A fitted model's guesses.

We ran ML-r²SCAN+rVV10 with HSE06 band edges on AlPO4(0001) on Ge(111) and found that its VBO (AlPO4 − Ge) is -4.42 eV.
We ran ML-r2SCAN on amorphous Ti43Cu15Si20Te22 (remark: a learned potential made the glass) and found that its density is 5.30 g/cm3.
When N on Se's site in V2Se9 (space group P-1) (in the growth that favours it most) is calculated with ML-r²SCAN+rVV10 with HSE06 band edges (remark: further charges may be stable), the defect formation energy E^f for a mid-gap Fermi level is 2.84 eV.
When a dilute Sc impurity in elemental lead (space group R-3m) is calculated with ML-r²SCAN+rVV10, the ΔH_sol (elemental solute reference) is -0.10 eV.